Surrogate-model predictions for real and hypothetical materials (not simulated directly)

- orthorhombic ZrTl4P4Pb3O16 in Fmmm, phosphorus vacancy (V_P) diffusion, ion charge: 2, path: the easiest: ML-HSE06 on a learned potential's paths migration barrier Em 1.9 eV
- Pb(111) on TiO2(101) (rutile structure): ML-r²SCAN+rVV10 (remark: this method failed a lab check) ideal work of separation 0.5 J/m2
- tetragonal TlLiIn2Te4 in I-4: ML-r2SCAN ion-clamped dielectric constant (r²SCAN) 8
- Mn4SiO10 in P42/m: ML-r²SCAN+U G 140 GPa